Machine-learning estimates, not calculations

At the estimated r²SCAN+rVV10 level, Im-3m Cs(111) with a P63/mmc TaS2(0001) overlayer shows a work of interfacial separation of 1.3 J/m^2.
According to estimated r²SCAN+rVV10, Pm-3m PrHg(110) on P4/mcc NbTe4(100) has a work of interfacial separation of 1.5 J/m^2.